| compound | method | remark | density [g/cm³] |
|---|---|---|---|
| lanthanum hafnium oxynitride glass (Hf/(La+Hf) = 0.43, N/(N+O) = 0.39) | ML-r2SCAN+rVV10 | a learned potential made the glass | 7.55 |